- Lu3Ni3Bi4 [I-43d], (321) surface: an ML model of the study of adsorption in HSE06+D4 (starting from r2SCAN+rVV10's structures) HSE06-D4 Ead of S -2.4 eV